Machine-learning estimates, not calculations

ML-predicted HSE06 run on monoclinic ZrO2, complex of the F interstitial and one P atom in place of a host O atom at nearest-neighbour separation finished: energy released by the reaction P_O(+5) + F_i(-1) → P_O–F_i(+4) = 2.53 eV
surrogate HSE06 run on 4H-SiC, one P atom in place of a host C atom adjacent to a single Be interstitial finished: neutral binding energy = 0.34 eV